## BaGe2O4 in P-6m2
ML-HSE06 with spin-orbit coupling where it matters, over all directions results
electron effective mass: 0.69 m_e

## Mg₅In₆O₈(PO₄)₄ in C2/m
ML-r2SCAN+rVV10 results
electron effective mass: 0.41 m_e

## K₂Ag₂SnTe₄ in Fmm2
ML-r2SCAN+rVV10 results
electron effective mass: 0.34 m_e

## (NO₂)(SO₃F) in R3m
ML-r2SCAN meta-GGA results
electron effective mass: 10.4 m_e

## CsBaNbTe4 in Pnma
ML-r2SCAN+rVV10 results
electron effective mass: 1.17 m_e

## K₃LiBe₂F₈ in P3̄m1
ML-r2SCAN meta-GGA results
electron effective mass: 0.60 m_e

## C14H18BrSeO3 in P-1
ML-r2SCAN+rVV10 results
electron effective mass: 7.1 m_e

## Sr₄Mg₃F₁₄ in P6̄2m
ML-r2SCAN meta-GGA results
electron effective mass: 0.56 m_e

## Pr₂NbSbO₈ in I4̄m2
ML-r2SCAN meta-GGA results
electron effective mass: 0.75 m_e

## InSnSiN₃ in P2₁
ML-r2SCAN+rVV10 results
electron effective mass: 0.59 m_e

## CaCeSe₃ in Pnma
ML-r2SCAN meta-GGA results
electron effective mass: 30 m_e

## K₃AuI₂ in Immm
ML-r2SCAN+rVV10 results
electron effective mass: 0.78 m_e

## NaUI₄Br₂ in C2
ML-r2SCAN+U+rVV10 results
electron effective mass: 11.6 m_e

## C₅H₅Br₅ in P2₁/c
ML-r2SCAN+rVV10 results
electron effective mass: 2.66 m_e

## CaSnO3 in P21/c
ML-r2SCAN meta-GGA results
electron effective mass: 0.39 m_e

## Na3Sc3TeSe8 in R-3m
ML-r2SCAN meta-GGA results
electron effective mass: 0.73 m_e

## LaV₃O₉ in P2₁/m
ML-HSE06 with spin-orbit coupling where it matters, over all directions results
electron effective mass: 4.4 m_e

## cadmium aluminate in F4̄3m
ML-r2SCAN meta-GGA results
electron effective mass: 0.36 m_e

## Al₃₅O₃N₃₃ in P3m1
ML-r2SCAN meta-GGA results
electron effective mass: 0.45 m_e

## CaCrB3O7 in Cmme
ML-r2SCAN+U results
electron effective mass: 2.70 m_e

## K₆TaNb₅O₁₈ in Pmm2
ML-r2SCAN meta-GGA results
electron effective mass: 0.60 m_e

## Ca(OH)F in P63mc
ML-r2SCAN+rVV10, without spin-orbit coupling, over all directions results
electron effective mass: 0.55 m_e

## CsIO₂Cl₂ in Pca2₁
ML-r2SCAN meta-GGA results
electron effective mass: 1.54 m_e

## C₁₆H₁₈N₂O₉ in P1
ML-r2SCAN+rVV10 results
electron effective mass: 9.1 m_e